ML-r²SCAN+rVV10 gives Li5Sr2Al5 in P-6m2 a shear modulus μ of 25 GPa. ML-r2SCAN gives BaCd2Se3 in Cmcm an ε_inf of 6.3. ML-r2SCAN predicts that largely disordered Zr3V on amorphous Al2O3 with 4.5 O/nm² between them (remark: a learned potential made the glass) has a rigid work of separation of 3.1 J/m². ML-r²SCAN+rVV10 gives non-crystalline MgYWOx (Mg:Y:W = 47:33:20) (remark: a learned potential made the glass) a density ρ of 5.2 g/cm^3. ML-r²SCAN+rVV10 predicts that a bilayer of LaOI (remark: this method failed a lab check) has a work of adhesion (Wad) of 0.26 J/m². ML-r²SCAN+rVV10 on a learned potential's paths gives migration of the Ra interstitial in Ra4Nb2O in I4/mmm (ion charge: 2, path: the easiest) a migration energy barrier of 0.3 eV. ML-r²SCAN+rVV10 with HSE06 band edges gives N_Se in BSe in R3m (remark: further charges may be stable) a trap level Et − Ev (0/−) of 0.4 eV. ML-r2SCAN predicts that Al5Zn2In3Au10 in P4/mmm has a bulk modulus K of 106 GPa. ML-r2SCAN predicts that Li6Ag4Mg5Si5S20 in Pc (remark: without LO-TO splitting) has a highest phonon wavenumber at q = 0 (without LO–TO splitting) of 560 cm⁻¹. ML-r²SCAN+rVV10 with HSE06 band edges predicts that Si on Ga's site in AgAlSbGaTe4 in I-4 (remark: further charges may be stable) has a trap level Et − Ev (+/0) of 0.9 eV. ML-r2SCAN predicts that Ta4CrIn3 in P4/mmm has a bulk modulus K of 144 GPa. ML-r²SCAN+rVV10 gives a-In–Lu–Ge (43 at.% In, 35 at.% Lu and 22 at.% Ge) (remark: a learned potential made the glass) a Young's modulus E of 63 GPa.